According to ML-r2SCAN, Al0.56Si0.19Mg0.16Ti0.09Ox glass (remark: a learned potential made the glass) has a predicted energy gap including band tails of 3.30 eV.
At the ML-r2SCAN level, amorphous Ti46Si32Sr22 oxide (remark: a learned potential made the glass) shows a predicted energy gap including band tails of 3.23 eV.
At the ML-r2SCAN+D3 level, amorphous Si28Sb19Se37Te16 (remark: a learned potential made the glass) shows a predicted electronic band gap ignoring tail states of 1.56 eV.
At the ML-r2SCAN level, Si-Y-O-N glass (cation ratio Si:Y = 87:13, N/(N+O) = 0.07) (remark: a learned potential made the glass) shows a predicted energy gap including band tails of 4.16 eV.
At the ML-HSE06 level, Sc0.48Si0.27Ta0.2Y0.05Ox glass (remark: a learned potential made the glass) shows a predicted energy gap including band tails of 5.20 eV.
According to ML-HSE06, La0.52Si0.29Sc0.19Ox glass (remark: a learned potential made the glass) has a predicted energy gap including band tails of 5.43 eV.
According to ML-r2SCAN, amorphous Sc60Ta24Si16 oxide (remark: a learned potential made the glass) has a predicted energy gap including band tails of 3.98 eV.
According to ML-r2SCAN+D3, Ga–As–Te–Se glass (8 at.% Ga, 57 at.% As, 8 at.% Te and 27 at.% Se) (remark: a learned potential made the glass) has a predicted electronic band gap ignoring tail states of 1.35 eV.
According to ML-r2SCAN+D3, As–Te glass (21 at.% As and 79 at.% Te) (remark: a learned potential made the glass) has a predicted electronic band gap ignoring tail states of 0.89 eV.
According to ML-HSE06, amorphous Al57Ta29Si14 oxide (remark: a learned potential made the glass) has a predicted energy gap including band tails of 5.01 eV.
At the ML-HSE06 level, Ge–Si–Te glass (26 at.% Ge, 9 at.% Si and 65 at.% Te) (remark: a learned potential made the glass) shows a predicted electronic band gap ignoring tail states of 1.32 eV.
At the ML-HSE06 level, amorphous Si86Ta8Mg6 oxynitride with 11% N (remark: a learned potential made the glass) shows a predicted energy gap including band tails of 4.25 eV.